formula	symmetry	system	functional	remark	acceptor level (0/1-) above Ev [eV]
KY2PS2	P-3m1	N_S defect	ML-r2SCAN+rVV10 with HSE06 band edges	further charges may be stable	0.09
SrZr(PO4)2	P-1	Nb_Zr defect	ML-r2SCAN with HSE06 band edges	further charges may be stable	4.71
CsSmGeS4	P212121	Vac_Cs defect	ML-DD-RSH-CAM	further charges may be stable; 4f levels left out	0.91
BeSiAs2	I-42d	C_As defect	ML-HSE06	further charges may be stable	0.05
BaZrO3	Pnma	N on O's site	ML-HSE06	further charges may be stable	2.00
Ni2ScNbO6	P21	Nb on Ni's site	ML-HSE06	further charges may be stable	3.81
RbPSe3	P21/c	F on Se's site	ML-r2SCAN+rVV10 with HSE06 band edges	further charges may be stable	1.24
ordered Hf0.75Ti0.25S2	R-3m	As_S defect	ML-r2SCAN+rVV10 with HSE06 band edges	further charges may be stable	0.52
Mg2TeSe	Cm	Li on Mg's site	ML-r2SCAN+rVV10 with HSE06 band edges	further charges may be stable	0.81
MgBaSe2	P-4m2	Ba_Se defect	ML-DD-RSH-CAM	further charges may be stable	3.42
K2TiO3	Cmcm	Nb_Ti defect	ML-r2SCAN with HSE06 band edges	further charges may be stable	5.02
In2Al2Se3S	C2	vanadium at the In position	ML-HSE06	further charges may be stable	1.81